Estimated by a model fitted to DFT

When orthorhombic BaPbO₃ (001) on top of orthorhombic NiFe₂O₄ (100) [spinel (110)] is calculated with surrogate r²SCAN+rVV10, the work of separation W_sep is 2.6 J m-2. When tetragonal ZnCN₂ (110) on top of monoclinic NdCuS₂ (001) is calculated with surrogate r²SCAN+rVV10, the work of separation W_sep is 0.7 J m-2. We ran surrogate r²SCAN+rVV10 on Ccce AuSn4(010) on Pm-3m LaSn3(100) and found that its work of separation W_sep is 1.4 J m-2. We ran surrogate r²SCAN+rVV10 on hexagonal ScB₂ (0001) on top of rhombohedral B₁₃C₂ (0001) and found that its work of separation W_sep is 4.6 J m-2. We ran surrogate r²SCAN+rVV10 on Fm-3m Rh(110) on R-3m RbTbS2(10-14) (remark: this method failed a lab check: work of separation) and found that its work of separation W_sep is 1.8 J m-2. When orthorhombic Pt₂Ge₃ (201) on top of tetragonal HfSiS (001) is calculated with surrogate r²SCAN+rVV10, the work of separation W_sep is 0.7 J m-2. We ran surrogate r²SCAN+rVV10 on Fm-3m Au(111) on Fd-3m MgAl2O4(111) (remark: this method failed a lab check: work of separation) and found that its work of separation W_sep is 1.6 J m-2. We ran surrogate r²SCAN+rVV10 on Pm-3m TiIr3(111) on P4/mmm CoPt(001) and found that its work of separation W_sep is 4.9 J m-2. When orthorhombic Ru₂Si (100) on top of hexagonal Sr (10-10) is calculated with surrogate r²SCAN+rVV10, the work of separation W_sep is 2.7 J m-2. When L12 ThRh₃ (111) on top of hexagonal MoN (11-20) is calculated with surrogate r²SCAN+rVV10, the work of separation W_sep is 4.1 J m-2. When Fd-3m SrPd2(111) on C2/m In2Ge2O7(110) is calculated with surrogate r²SCAN+rVV10 (remark: this method failed a lab check: work of separation), the work of separation W_sep is 1.7 J m-2. We ran surrogate r²SCAN+rVV10 on trigonal MgI₂ (0001) on top of cubic AlAs (110) and found that its work of separation W_sep is 0.2 J m-2. We ran surrogate r²SCAN+rVV10 on the K (110)–Ti-terminated Ti₂GaC (0001) interface (remark: this method has passed no lab check, and failed one on pairs that react) and found that its work of separation W_sep is 0.9 J m-2. We ran surrogate r²SCAN+rVV10 on 2H-AgAlO₂ (10-10) on top of brownmillerite Ba₂In₂O₅ (100) and found that its work of separation W_sep is 1.3 J m-2. When cubic LaNi₂ (111) on top of cubic Ir (111) is calculated with surrogate r²SCAN+rVV10, the work of separation W_sep is 3.7 J m-2. We ran surrogate r²SCAN+rVV10 on rhombohedral Bi (01-12) on top of cubic GaSb (110) (remark: this method failed a lab check: work of separation) and found that its work of separation W_sep is 0.5 J m-2. We ran surrogate r²SCAN+rVV10 on hexagonal Tc (10-11) on top of trigonal Ti₂O (10-10) and found that its work of separation W_sep is 5.9 J m-2. We ran surrogate r²SCAN+rVV10 on TiSi2-type RuAl₂ (111) on top of antifluorite Mg₂Si (110) and found that its work of separation W_sep is 1.8 J m-2. We ran surrogate r²SCAN+rVV10 on α-Pt₂Si (101) on top of orthorhombic Cu₃Ge (001) and found that its work of separation W_sep is 2.3 J m-2. We ran surrogate r²SCAN+rVV10 on Fm-3m Ag(111) on F-43m ZnTe(100) (remark: this method failed a lab check: work of separation) and found that its work of separation W_sep is 0.9 J m-2. We ran surrogate r²SCAN+rVV10 on monoclinic MoO₂ (100) on top of rhombohedral ZnGeO₃ (0001) (remark: this method failed a lab check: work of separation) and found that its work of separation W_sep is 0.8 J m-2. When L-Mg₂NF (001) on top of cubic Ge (110) is calculated with surrogate r²SCAN+rVV10, the work of separation W_sep is 0.9 J m-2. When cubic Sr₃SnO (100) on top of C15 HfMo₂ (110) is calculated with surrogate r²SCAN+rVV10, the work of separation W_sep is 2.2 J m-2. We ran surrogate r²SCAN+rVV10 on hexagonal Re (0001) on top of L12 Ni₃Si (100) and found that its work of separation W_sep is 5.7 J m-2. When fcc Pt (100) on top of cubic ScAl₃ (100) is calculated with surrogate r²SCAN+rVV10, the work of separation W_sep is 6.4 J m-2. When cubic La (111) on top of orthorhombic Ni₃B (010) is calculated with surrogate r²SCAN+rVV10, the work of separation W_sep is 4.1 J m-2. We ran surrogate r²SCAN+rVV10 on B2 HoRh (111) on top of palmierite-type Ba₃P₂O₈ (0001) (remark: this method failed a lab check: work of separation) and found that its work of separation W_sep is 0.9 J m-2. We ran surrogate r²SCAN+rVV10 on CsCl-type TmTl (110) on top of stannite Cu₂CdGeTe₄ (110) (remark: this method failed a lab check: work of separation) and found that its work of separation W_sep is 1.5 J m-2. We ran surrogate r²SCAN+rVV10 on zinc-blende AlSb (110) on top of monoclinic Zn₂V₂O₇ (110) and found that its work of separation W_sep is 1 J m-2. We ran surrogate r²SCAN+rVV10 on I4/mmm Mn2Au(110) on Cmcm YGe3(010) and found that its work of separation W_sep is 2.5 J m-2. When the Cu₃Au (111)–Mo-terminated SrMoO₃ (001) interface is calculated with surrogate r²SCAN+rVV10 (remark: this method has passed no lab check, and failed one on pairs that react), the work of separation W_sep is 1.6 J m-2. We ran surrogate r²SCAN+rVV10 on β-ThCl₄ (001) on top of rhombohedral CuGaO₂ (01-12) and found that its work of separation W_sep is 0.6 J m-2.